Estimates only: a machine-learned model predicted what each named method would give, and no value below is a calculation or measurement. Some random noise has been added.

Checked the ML-predicted r2SCAN meta-GGA segregation energy (best interface site versus semiconductor bulk, negative values favour pile-up) for Cu at an interstitial site at the interface of silicon (001) with an overlayer of Sc0.8Y0.2O1.5 (remark: an idealized interface; a learned potential made the glass) and got about -0.80 eV.
For reference, the ML-predicted r2SCAN meta-GGA best-site segregation energy (interface minus semiconductor interior) for Ta at an interstitial site at the copper monotelluride/silicon (001) interface (remark: an idealized interface) is 0.0 eV.
For the dopant segregation energy (positive if the dopant prefers the semiconductor interior to every interface site) for an interstitial F atom at the interface that silicon (111) forms with RhSn (remark: an idealized interface), the ML-predicted r2SCAN meta-GGA value is -1.12 eV.
Applied to the Au interstitial placed at the ytterbium-on-silicon (111) interface (remark: an idealized interface), ML-predicted r2SCAN meta-GGA gives the segregation energy as -4.0 eV.
If you need the dopant segregation energy (best interface site relative to the semiconductor interior, negative if the interface is preferred) for a single Zr interstitial at the interface of osmium diboride on germanium (001) (remark: an idealized interface), ML-predicted r2SCAN meta-GGA gives -3.0 eV.
In the ML-predicted r2SCAN meta-GGA description of the S_i defect at the plane of contact between pentatantalum trisilicide (relaxed from COD 1528331) and SiGe (001) (remark: an idealized interface), the best-site segregation energy is -3.4 eV.
ML-predicted r2SCAN meta-GGA predicts the dopant segregation energy (best interface site relative to the semiconductor interior, negative if the interface is preferred) for interstitial Hf where Sr5Ge3 (relaxed from COD 8101451) meets silicon (110) (remark: an idealized interface) to be -1.60 eV.
Checked the ML-predicted r2SCAN meta-GGA bulk-to-interface transfer energy (dopant energy at the best interface site minus that in the semiconductor) for substitutional Zn at the junction of aluminum and silicon (001) (remark: an idealized interface) and got about -1.24 eV.
